# A fitted model's guesses (not first-principles results)

trigonal CaAs2O6 (P-31m), La_Ca center, optimal growth conditions for forming the defect
functional: ML-r²SCAN with HSE06 band edges
remark: further charges may be stable
formation energy with the Fermi level at midgap: -0.3 eV